A fitted model's guesses for known or invented materials

With ML-r2SCAN, we obtain for Sc$_6$Ge$_6$Bi$_2$O (Amm2) a Young's modulus of 98 GPa. With ML-r2SCAN+rVV10, we obtain for Al$_3$Ge (Pm$\bar{3}$m) a Young's modulus of 37.6 GPa. With ML-r2SCAN, we obtain for ScZr$_4$S$_8$ (R$\bar{3}$m) a Young's modulus of 113 GPa. With ML-r2SCAN, we obtain for La4AgZn2Sn (R-3m) a Young's modulus of 51 GPa. With ML-r2SCAN, we obtain for BiPtAs (Pnma) a Young's modulus of 112 GPa. With ML-r2SCAN+rVV10, we obtain for Ba$_2$Eu$_4$Bi$_2$Te$_4$As$_5$ (Cm) a Young's modulus of 59 GPa. Calculations on TiIn$_6$Ag$_2$ (P6$_3$22) with ML-r2SCAN yield a Young's modulus of 49.7 GPa. With ML-r2SCAN+rVV10, we obtain for Ba6In3CuRh4 (F-43m) a Young's modulus of 34.8 GPa. With ML-r2SCAN, we obtain for SrMnAsF (P4/nmm) a Young's modulus of 90 GPa. With ML-r2SCAN+rVV10, we obtain for CdScInCl$_6$ (P312) a Young's modulus of 20.0 GPa. Calculations on YHf$_7$GaCN$_5$ (Cmmm) with ML-PBEsol yield a Young's modulus of 338 GPa. With ML-r2SCAN, we obtain for LaSc$_3$S$_6$ (P2$_1$/m) a Young's modulus of 102 GPa.